{"formula": "Bi3AuAl3Ca2", "sg": "P-62m", "xc": "ML-r2SCAN", "lowest plasma frequency [eV]": 2.59}
{"formula": "Al2(CN2)3", "sg": "R-3c", "xc": "ML-r2SCAN", "longitudinal sound speed [km/s]": 8.68}